Neural-network predictions for real and hypothetical materials (not calculations)

ML-r2SCAN+rVV10 gives LaPd2Zn2 in #129 a bulk modulus B of 104 GPa. ML-r2SCAN+rVV10 predicts that Ti3AlN(111)/BPO4(100) (remark: this method failed a lab check) has an ideal work of separation (W_sep) of 1.5 J/m².